Q: What does ML-r2SCAN+rVV10 give for orthorhombic SiS₂(100) covered by trigonal SnS₂(0001) (remark: this method failed a lab check)?
A: The interface separation energy is 0.15 J/m2.